Predictions of a model fitted to DFT for possibly hypothetical materials (not simulated directly).

[ML-r2SCAN+U] TiMoO₂(OH)₂ (P2₁, No. 4): predicted electronic band gap = 1.49 eV
[ML-HSE06 with spin–orbit coupling] Sn0.21875Zn0.78125/Si0.09375Ge0.90625 on Si0.5Ge0.5(001) (remark: this method failed a lab check): CBO (Si₀.₀₉₃₇₅Ge₀.₉₀₆₂₅ relative to Sn₀.₂₁₈₇₅Zn₀.₇₈₁₂₅) = 0.01 eV
[ML-r2SCAN meta-GGA] intermetallic Ba₇Au₃ (10-10) (P6₃mc, No. 186): WF = 2.32 eV
[ML-r2SCAN+rVV10] RbS (P21/c), (100) surface: valence band maximum below the vacuum level = 3.12 eV
[ML-r2SCANh] Mg4CdIn2TeO10 (P-1) (remark: without LO-TO splitting): top zone-centre optical mode = 662 cm-1
[ML-HSE06 hybrid DFT] Sr₂ZnS₃ (strontium zinc sulfide) (Pnma, No. 62), lithium incorporated on the zinc sublattice (Li_Zn) (remark: further charges may be stable): ε(0/−) − Ev = 0.39 eV
[ML-r2SCAN with hybrid band edges] amorphous Hf0.7Al0.3O1.35N0.34 on 4H-SiC (remark: a learned potential made the glass; this method failed a lab check): electron injection barrier = 0.53 eV
[ML-r2SCAN meta-GGA] Nb on BAs(001): γ_int = 0.44 J/m2
[ML-r2SCAN meta-GGA] Cu₃AsSe₄ (I-42m, No. 121), neutral vacancy on the arsenic sublattice (V_As), As-rich growth conditions: defect formation enthalpy ΔHf = 1.65 eV
[ML-r2SCAN+rVV10 with HSE06 band edges] MgF₂ (110) grown on RbErS₂ (0001) (remark: 4f levels left out): VBO (MgF₂ relative to RbErS₂) = -7.25 eV
[ML-r2SCAN meta-GGA] intermetallic ScLi₂ (P6/mmm, No. 191), Li and Sc on each other's sites, charge: 0: site-exchange energy for two neighboring atoms = 0.53 eV
[ML-r2SCAN+rVV10] amorphous Si56B22Al22 oxynitride with 71% N (remark: a learned potential made the glass): modulus of elasticity in tension = 190 GPa
[ML-r2SCAN meta-GGA] PrPo₃Te₃Se₈ (R-3, No. 148): K0 = 22.1 GPa
[ML-HSE06 with spin–orbit coupling] AlAs/AlAs₁₋ₓSbₓ (x = 0.9375) heterojunction, pseudomorphic on InAs(001) (remark: this method failed a lab check): VBO (AlAs relative to AlAs₀.₀₆₂₅Sb₀.₉₃₇₅) = -0.43 eV
[ML-r2SCAN meta-GGA] Ba₃AsHf₂O₉ (P-3m1, No. 164): K0 = 161 GPa
[ML-r2SCAN meta-GGA] Hf9MgCu6GeIr5 (P4/mmm): plasma energy = 3.13 eV
[ML-r2SCAN meta-GGA] Sr2AgFeCdV3O12 (Ibca): predicted electronic band gap = 0.68 eV
[ML-r2SCAN meta-GGA] amorphous 50.4Al₂O₃–49.6CaO (mol%) (remark: a learned potential made the glass): ε(0) = 9.7
[ML-r2SCAN meta-GGA] Ba₂La₁₂ZnGa₃O₃ (I-4, No. 82): predicted electronic band gap = 0.00 eV
[ML-r2SCAN+rVV10 with HSE06 band edges] Al₃Sc (111)/Y₂O₃ (110) interface: n-SBH = 1.72 eV
[ML-r2SCAN with HSE06 band edges] AlN (000-1) contacted by OsO₂ (remark: this method failed a lab check): n-SBH = 3.90 eV
[ML-r2SCAN meta-GGA] Hf₅TaP₃ (hafnium tantalum phosphide) (Immm, No. 71): elastic shear modulus = 85 GPa
[ML-r2SCAN+rVV10] VTc (110)/Ge (110) interface (remark: this method failed a lab check): work of separation per unit area = 3.45 J/m2
[ML-r2SCAN+rVV10] amorphous Zr64Ge27Mo9 oxide (remark: a learned potential made the glass): formation energy = -2.99 eV per atom